ML-r2SCAN meta-GGA predicts that glassy WO₃-TiO₂-B₂O₃ (45.3 mol% TiO₂ and 5.3 mol% B₂O₃, balance WO₃) (remark: a learned potential made the glass) has a static dielectric constant of 14.9.

ML-r2SCAN meta-GGA predicts that glassy MgO-Ga₂O₃-SiO₂-SnO₂ (14.3 mol% Ga₂O₃, 13.7 mol% SiO₂ and 11.4 mol% SnO₂, balance MgO) (remark: a learned potential made the glass) has a static dielectric constant of 10.4.

ML-r2SCAN meta-GGA gives glassy Al₂O₃-SiO₂-Nb₂O₅ (30.1 mol% Al₂O₃ and 9.8 mol% Nb₂O₅, balance SiO₂) (remark: a learned potential made the glass) a static dielectric constant of 6.65.

ML-r2SCAN meta-GGA predicts that glassy TiO₂-Ta₂O₅-ZrO₂ (29.4 mol% ZrO₂ and 22.7 mol% Ta₂O₅, balance TiO₂) (remark: a learned potential made the glass) has a static dielectric constant of 23.5.